Estimated by a model fitted to DFT

P4/mmm TiAlN2(001) [rock salt (100)] on P6/mmm YCo5(10-10) by ML-predicted r²SCAN+rVV10 → work of separation 3.38 J/m²